Surrogate-model predictions

film of RbErS2 (0001) on BaMg2Sb2 (0001) / estimated r2SCAN+rVV10 / work of separation 0.21 J/m²
film of V3S (110) on CaCd2Sb2 (0001) / estimated r2SCAN+rVV10 (remark: this method failed a lab check: work of separation) / work of separation 1.35 J/m²
film of tantalum monoboride (001) on phosphorus (010) / estimated r2SCAN+rVV10 (remark: this method failed a lab check: work of separation) / work of separation 2.74 J/m²
Pm-3m TiRe(110) on P63/mmc Ru(0001) / estimated r2SCAN+rVV10 / work of separation 5.79 J/m²
Pnma NiGe(011) on P63/mmc AuSn(10-10) / estimated r2SCAN+rVV10 / work of separation 1.6 J/m²
film of YRh2 (110) on Hf5Te4 (110) / estimated r2SCAN+rVV10 / work of separation 2.33 J/m²
Pm-3n Nb3Te(111) on P63/mmc NbSe2(0001) / estimated r2SCAN+rVV10 / work of separation 2.1 J/m²
film of SrGa4 (101) on PaAs (100) / estimated r2SCAN+rVV10 / work of separation 1.43 J/m²
film of titanium diboride (10-12) on tantalum arsenide (001) / estimated r2SCAN+rVV10 / work of separation 4.14 J/m²
film of BST50 (100) [perovskite (110)] on magnesium aluminate (110) / estimated r2SCAN+rVV10 / work of separation 2.55 J/m²
I4/mmm SrGa4(101) on Im-3m Na(100) / estimated r2SCAN+rVV10 / work of separation 1.29 J/m²
film of tantalum disilicide (0001) on KInTe2 (100) / estimated r2SCAN+rVV10 (remark: this method failed a lab check: work of separation) / work of separation 1.2 J/m²
film of iron (100) on barium magnesium tungstate (100) / estimated r2SCAN+rVV10 (remark: this method failed a lab check: work of separation) / work of separation 3.14 J/m²
film of potassium fluoride (100) on Y3TaO7 (010) / estimated r2SCAN+rVV10 / work of separation 0.61 J/m²
film of nickel (001) on β-gallia-structured gallium oxide (100) / estimated r2SCAN+rVV10 (remark: this method failed a lab check: a work of adhesion's change between two substrates) / work of separation 1.24 J/m²
P4/mmm FePd(001) on F-43m CuBr(111)A / estimated r2SCAN+rVV10 (remark: this method failed a lab check: work of separation) / work of separation 1.45 J/m²
film of VRh3 (100) on Cu3Au (100) / estimated r2SCAN+rVV10 / work of separation 5.12 J/m²
Fm-3m Pd(111) on I-42d AgAlSe2(110) / estimated r2SCAN+rVV10 (remark: this method failed a lab check: work of separation) / work of separation 1.78 J/m²
film of hafnium digermanide (001) on sodium magnesium fluoride (101) / estimated r2SCAN+rVV10 (remark: this method failed a lab check: work of separation) / work of separation 0.89 J/m²
film of titanium (0001) on Ba4As2O (101) / estimated r2SCAN+rVV10 (remark: this method failed a lab check: work of separation) / work of separation 1.48 J/m²
film of gold (111) on neodymium oxychloride (001) / estimated r2SCAN+rVV10 (remark: this method failed a lab check: work of separation) / work of separation 0.36 J/m²
film of potassium iodide (110) on AlGaAs2 (112) [zincblende (110)] / estimated r2SCAN+rVV10 / work of separation 0.3 J/m²
film of tantalum (110) on platinum silicide (210) / estimated r2SCAN+rVV10 (remark: this method has passed no lab check, and failed one on pairs that react) / work of separation 3.78 J/m²
film of monoclinic alumina (100) on ceria (110) / estimated r2SCAN+rVV10 / work of separation 1.14 J/m²